Approximate values from a learned model.

With ML-DFT-HSE06, we obtain for Rb$_{3}$S$_{2}$F (P6$_{3}$/m) a predicted E$_{gap}$ of 2.90 eV.
With ML-DFT-HSE06, we obtain for La$_{2}$ScZrO$_{5}$N (P31m) a predicted E$_{gap}$ of 3.77 eV.
With ML-DFT-HSE06, we obtain for Li3Np3ScVO16 (P-4m2) a predicted E$_{gap}$ of 2.64 eV.
With ML-DFT-HSE06, we obtain for GdHg$_{8}$Zn$_{7}$PSe$_{8}$S$_{7}$ (R3m) a predicted E$_{gap}$ of 0.93 eV.
With ML-DFT-HSE06, we obtain for CoAuAg2 (P63/mmc) a predicted E$_{gap}$ of 0.00 eV.
Calculations on Ta$_{3}$CrPd$_{3}$Ru$_{2}$O$_{18}$ (P4$_{2}$nm) with ML-DFT-HSE06 yield a predicted E$_{gap}$ of 0.98 eV.
With ML-DFT-HSE06, we obtain for Ba$_{2}$InTe$_{4}$ (P$\bar{1}$) a predicted E$_{gap}$ of 1.20 eV.
With ML-GW (G0W0 from r2SCAN), we obtain for MgBeNF (R$\bar{3}$m) a predicted E$_{gap}$ of 5.92 eV.
With ML-DFT-HSE06, we obtain for AgCd$_{3}$GaS$_{5}$ (P1) a predicted E$_{gap}$ of 2.11 eV.
Calculations on Zr6Te5Se5 (Pmmm) with ML-DFT-HSE06 yield a predicted E$_{gap}$ of 0.00 eV.
Calculations on Ni$_{2}$SnTe$_{2}$ (P6$_{3}$/mmc) with ML-DFT-HSE06 yield a predicted E$_{gap}$ of 0.00 eV.
Calculations on MnBr$_{2}$·2H$_{2}$O (C2/m) with ML-DFT-HSE06 yield a predicted E$_{gap}$ of 4.88 eV.
Calculations on Rb$_{6}$V$_{4}$In$_{2}$SiO$_{18}$ (C2/m) with ML-DFT-HSE06 yield a predicted E$_{gap}$ of 4.98 eV.
Calculations on Cs$_{2}$Rb$_{3}$Ga$_{3}$Si$_{2}$Bi$_{5}$H$_{5}$ (P$\bar{1}$) with ML-DFT-HSE06 yield a predicted E$_{gap}$ of 1.15 eV.
With ML-DFT-HSE06, we obtain for Al2BiSb (R3m) a predicted E$_{gap}$ of 1.03 eV.
With ML-DD-RSH-CAM, we obtain for BaP$_{2}$N$_{4}$ (Fd$\bar{3}$m) a predicted E$_{gap}$ of 4.67 eV.